Surrogate-model predictions

When the Ba_Hf-Na_Hf complex in monoclinic HfO2 is calculated with ML-HSE06, the binding energy (positive if they attract) (between neutral defects) is 1.99 eV.